| compound | space group | system | functional | migration energy ΔE_m [eV] |
|---|---|---|---|---|
| BaCu4Sb3Te7 | P2/c, no. 13 | Cu vacancy diffusion, path: the easiest | ML-r²SCAN+rVV10 on a learned potential's paths | 0.77 |